Estimates, from a fitted model

compound | ML-estimated formation enthalpy [eV per atom]
Al8Ti -0.20
Co3Ag3SI7 -0.32
Zn2Fe2O5 -1.74
Sr3Bi2V4O16 -2.50
Ag3Te2 -0.10
BClO -1.89
RbBiCl4 -1.46
ordered Na0.2Li1.8Te -1.17
NaBBr4 -1.06
Sb8S -0.07
GaCo2Hg -0.05
GeB4 -0.03
Cs2PdBr4 -1.44
Cl2O5 -0.03
Cs4TiO4 -2.25
CaGe0.54Si0.46O3 -3.01
PrGaH6 -0.23
Li5Cr4B3O13 -2.51
Fm-3m VZn -0.06
C2Sb2O 0.06
Na10I3NO6 -1.44
YTaF8 -3.75
GeIN -0.12
Gd3Pt4 -1.14